Estimates from a network trained on simulations (not calculations):

We ran ML-r²SCAN+rVV10 on a learned potential's paths on zinc vacancy diffusion in MgZn2Se3 (magnesium zinc selenide) [#44] (ion charge: 2, path: the easiest) and found that its migration barrier is 1.02 eV.